| formula | symmetry | functional | result |
|---|---|---|---|
| Y6WGa2 | P-62m | ML-DFT-r2SCAN | interband ε2 (1.5 eV) 23 |
| Co24Ta5 | No. 217 | ML-DFT-r2SCAN | spin polarisation at Fermi level -51 % |
| MgAl32Co3Pd16 | C2 | ML-DFT-r2SCAN | rms Fermi velocity 5.4 ×10⁵ m/s |
| AuCu3S2 | No. 214 | ML-DFT-r2SCAN | zero point energy 29 meV/atom |
| AlAs7O25Rb6 | No. 2 | ML-DFT-r2SCAN | elastic constant (C11) 49 GPa |
| F2O5Ra3Sc2 | No. 139 | ML-r2SCAN + spin-orbit coupling | conduction spin splitting 0 meV |
| RbCa(CO3)F | P-6m2 | ML-r2SCAN shifted to the HSE06 gap | Abbe number 74 |
| AlGaK2S4 | No. 70 | ML-r2SCAN+rVV10 shifted to the HSE06 gap | Abbe number 25 |